Predictions of a model fitted to DFT for known or invented materials.

When the (100) surface of RbSH·H₂O in Cmc2₁ (from the bulk band edges) is calculated with ML-DFT-HSE06, the E_vac − E_VBM is 5.58 eV.